Estimates for ideal, clean interfaces

Q: What does estimated r2SCAN+rVV10 give for a P6₃/mmc Tc(0001)/P3̄m1 CaO₂H₂(0001) junction (remark: this method failed a lab check: work of separation)?
A: The work of separation is 0.47 J m⁻².

Task: estimate the estimated r2SCAN+rVV10 result for an I4/mmm Gd₂BiO₂(001)/P3̄m1 PtSe₂(0001) junction.
Answer: work of separation 2.22 J m⁻²